Machine-learning estimates, not calculations

We ran ML-predicted r²SCAN+rVV10 on the MgF2(100)/ZnSnO3(11-20) interface and found that its work of separation is 2.05 J m⁻².
We ran ML-predicted r²SCAN+rVV10 on I4/mmm In(101) on P4/mmm TiAl(001) and found that its work of separation is 3.01 J m⁻².
We ran ML-predicted r²SCAN+rVV10 on the Ti3Se4(10-10)/Hf(0001) interface and found that its work of separation is 2.32 J m⁻².
When the Cu(100)/FeSn(10-10) interface is calculated with ML-predicted r²SCAN+rVV10, the work of separation is 2.34 J m⁻².
We ran ML-predicted r²SCAN+rVV10 on the BiSe2(10-1)/RbTmS2(0001) interface and found that its work of separation is 0.61 J m⁻².
When the CoS2(100)/CaZrO3(100) interface is calculated with ML-predicted r²SCAN+rVV10 (remark: this method failed a lab check: work of separation), the work of separation is 0.77 J m⁻².
When the AgBr(100)/CaGeN2(001) interface is calculated with ML-predicted r²SCAN+rVV10, the work of separation is 0.93 J m⁻².
We ran ML-predicted r²SCAN+rVV10 on the tetragonal MoO2(100)/BiGaO3(010) interface (remark: this method failed a lab check: work of separation) and found that its work of separation is 0.58 J m⁻².
When the Pd2Ge(10-10)/hexagonal Co(10-10) interface is calculated with ML-predicted r²SCAN+rVV10, the work of separation is 3.28 J m⁻².
When P6/mmm LaGa2(10-12) on Pm-3m ThRh3(100) is calculated with ML-predicted r²SCAN+rVV10, the work of separation is 3.78 J m⁻².
We ran ML-predicted r²SCAN+rVV10 on the TaP(103)/IrO2(100) interface and found that its work of separation is 2.57 J m⁻².
We ran ML-predicted r²SCAN+rVV10 on Pnma ZrGe(010) on Fm-3m Li2S(111) (remark: this method failed a lab check: work of separation) and found that its work of separation is 0.85 J m⁻².
When the PdCu3(110)/cubic CdS(110) interface is calculated with ML-predicted r²SCAN+rVV10 (remark: this method failed a lab check: work of separation), the work of separation is 1.53 J m⁻².
We ran ML-predicted r²SCAN+rVV10 on a film of Na(110) on MgB2(10−11) (remark: this method has passed no lab check, and failed one on pairs that react) and found that its work of separation is 1.07 J m⁻².
When the SnO2(110)/NdPdBi(110) interface is calculated with ML-predicted r²SCAN+rVV10, the work of separation is 1.92 J m⁻².
When Fm-3m Rb2Te(111) on R-3m B(01-12) is calculated with ML-predicted r²SCAN+rVV10, the work of separation is 0.56 J m⁻².